crystal; space group; functional; remark; result
ScSn5; P4/mmm; ML-r2SCAN meta-GGA; -; plasma frequency 6.4 eV
Y₆In₄Cu₆Ge₁₅Au₄; P1, No. 1; ML-DFT (PBEsol); -; E_f -0.4 eV per atom
Ti(0001)/BaO(001) stack; -; ML-r2SCAN+rVV10 with HSE06 band edges; -; φBn -0.1 eV
LiCu₃ZrSe₄; P4̄3m, No. 215; ML-r2SCAN meta-GGA; -; ε∞ 6.3
TaV₁₄Mo(202̄1) surface; P6̄, No. 174; ML-r2SCAN meta-GGA; -; energy of adsorption of H₂O (r²SCAN meta-GGA) -1.0 eV
amorphous Zr₀.₄₈Sc₀.₂₅Ta₀.₁₉Mg₀.₀₈O₁.₈₉; -; ML-r2SCAN+rVV10; a learned potential made the glass; mass density 5.7 g/cc
Gd₆Fe₉O₂₃; Ima2, No. 46; ML-HSE06 hybrid DFT; -; estimated E_gap 1.7 eV
V₄Si₂N; Pbam, No. 55; ML-r2SCAN, quasi-harmonic to first order; -; average linear CTE at 300 K (r2SCAN) 7 ppm/°C
InSb/GaAs0.5625Sb0.4375 on InP(110); -; ML-HSE06 with spin–orbit coupling; this method failed a lab check; barrier height for electrons going from InSb to GaAs₀.₅₆₂₅Sb₀.₄₃₇₅ 0.1 eV
In₂MgSiTe₂S₂; C2, No. 5; ML-HSE06 hybrid DFT; -; E_f -0.6 eV per atom
orthorhombic FeP₂(101)/hexagonal InN(101̄0) interface; -; ML-r2SCAN+rVV10; this method failed a lab check; ideal work of separation 2.4 J m-2
amorphous Nb₀.₅₆P₀.₄₄O₂.₅; -; ML-r2SCAN+rVV10; a learned potential made the glass; mass density 3.5 g/cc
Ru3Cd2In3; R3m; ML-r2SCAN meta-GGA; -; compression modulus 130 GPa
LaSi/CdTe(001) Schottky contact; -; ML-r2SCAN meta-GGA; -; specific interface energy γi -0.8 J m-2
CsTbS₄; P4/nbm, No. 125; ML-r2SCAN meta-GGA; -; Tr(κL)/3 of the isotopically pure material at 300 K (BTE, r2SCAN functional) 2.4 W m-1 K-1
Ni₃CoF₈; P1̄, No. 2; ML-r2SCAN+U; without LO-TO splitting; highest Γ-point phonon frequency 508 cm-1